Output of a DFT surrogate for possibly hypothetical materials.

When P$_{14}$H$_{10}$N$_{2}$O$_{5}$Fe in P2/c is calculated with ML-r2SCAN+rVV10, the effective mass of electrons is 5.1 m0.